Surrogate-model predictions

a film of Al(111) on N-terminated Ta₂N(112̄1) (ε-Fe2N structure) was studied in ML-estimated r²SCAN+rVV10 (remark: this method has passed no lab check, and failed one on pairs that react), where its work of separation equals 1.9 J/m².